ML estimates.

ML-r2SCAN gives Mg₃Sc₂₀Si₆Ru₃C₃ (space group P2₁/m, No. 11) a rms Fermi velocity of 1.64 ×10⁵ m/s.